These calculated values have been blurred a little, so none is exact.

Our approximate r2SCAN (VASP, relaxed) estimate of the segregation energy from the bulk for Se-doped a-Ti0.50(Si,Ge)0.50/Si0.5Ge0.5 contact sample 2 (dopant on Si site 1, plane 5, coordination: 2 Ge + 2 Si) is -0.5 eV.
As for As-doped a-Ti0.50(Si,Ge)0.50/Si0.5Ge0.5 contact sample 12 (dopant on Si site 2, plane 3, coordination: 2 Ge + 2 Si), the segregation energy from the bulk with approximate r2SCAN (VASP, relaxed) comes out at about -0.72 eV.
Approximate HSE06 (VASP, unrelaxed) puts the segregation energy from the bulk for Se for Si in the film (site 1, with 3 Ge and 1 Si as neighbours) at a contact of amorphous Ti0.50(Si,Ge)0.50 on Si0.5Ge0.5, wide sample 1 at -2.5 eV.
Density functional theory with approximate r2SCAN (VASP, unrelaxed) puts the segregation energy from the bulk for P for Si in plane 1 (site 5, with 1 Ti and 4 Si as neighbours) at a contact of amorphous Ti0.50Si0.50 on Si, wide sample 6 at about -0.4 eV.
Based on approximate r2SCAN (Ansatz, on VASP's structure), the segregation energy from the bulk for B substituting for Si in atomic layer 1 of the interface between amorphous Ti0.50Si0.50 and Si (site 1, coordinated by 1 Ti and 4 Si, sample 23) is estimated at about -0.5 eV.
As for In-doped a-Ti0.50(Si,Ge)0.50/Si0.5Ge0.5 contact sample 4 (dopant on Si site 1, plane 3, coordination: 3 Ge + 1 Si), the segregation energy from the bulk with approximate r2SCAN (VASP, relaxed, spin orbit: False) comes out at -0.64 eV.
In approximate r2SCAN (VASP, unrelaxed), the segregation energy from the bulk associated with the Ga-for-Si substitution in layer 1 of wide a-Ti0.50Si0.50/Si interface sample 9 (site 5, NN: 2 Ti + 3 Si) is about -0.93 eV.
Checked the approximate r2SCAN (Ansatz, on VASP's structure) segregation energy from the bulk for the arsenic dopant replacing silicon at site 2 of atomic plane 4 (coordinated by 4 Si) at the interface between silicon and amorphous Co0.50Si0.50, sample 2 and got about -0.8 eV.
The segregation energy from the bulk obtained with approximate HSE06 with spin–orbit coupling for an amorphous Ti0.50Si0.50 contact on Si (sample 4) with As in place of the Si atom at site 1 in the film (adjacent to 1 Ti and 3 Si) is about -0.92 eV.
Note on B-doped a-Ti0.50(Si,Ge)0.50/Si0.5Ge0.5 contact sample 13 (dopant on Si site 1, plane 3, coordination: 1 Ge + 3 Si): segregation energy from the bulk with approximate HSE06 with spin–orbit coupling is -0.71 eV.
Q: What is the approximate r2SCAN (VASP, relaxed, spin orbit: False) segregation energy from the bulk for the Sb-on-Ge defect in atomic layer 4 (site 3, next to 3 Ge and 1 Si atoms) of the Si0.5Ge0.5/amorphous Ti0.50(Si,Ge)0.50 junction, sample 9? A: about -0.50 eV.
For In substituting for Ge in the amorphous Ti0.50(Si,Ge)0.50 contact film on Si0.5Ge0.5 (site 15 with 5 Ti, 2 Ge and 2 Si neighbors, wide sample 4), the segregation energy from the bulk at the approximate HSE06 (VASP, unrelaxed, spin orbit: False) level of theory is -0.42 eV.
For a system consisting of P for Si in plane 3 (site 1, with 1 Ge and 3 Si as neighbours) at a contact of amorphous Ti0.50(Si,Ge)0.50 on Si0.5Ge0.5, wide sample 10, the approximate HSE06 (VASP, unrelaxed) segregation energy from the bulk is -0.81 eV.
The approximate r2SCAN (VASP, relaxed, k points: 3) segregation energy from the bulk for the Al-doped a-Ti0.50Si0.50/Si contact (wide-cell sample 3, dopant on Si site 3 in plane 4, with 4 Si neighbors) is -1.1 eV.
Going by approximate r2SCAN (Ansatz, on VASP's structure), the segregation energy from the bulk for B for Si in plane 2 (site 1, with 1 Ge and 3 Si as neighbours) at a contact of amorphous Ti0.50(Si,Ge)0.50 on Si0.5Ge0.5, sample 13 should be about -0.19 eV.
When Al in a void of the film (site 1, with 2 Ti and 6 Si as neighbours) at a contact of amorphous Ti0.50Si0.50 on Si, wide sample 3 is treated with approximate r2SCAN (VASP, relaxed, k points: 3), the segregation energy from the bulk is about -0.70 eV.
For the B-doped a-Ti0.50Si0.50/Si contact (wide-cell sample 1, dopant on Si site 8 in plane 5, with 4 Si neighbors), the approximate HSE06 with spin–orbit coupling segregation energy from the bulk is about -1.0 eV.
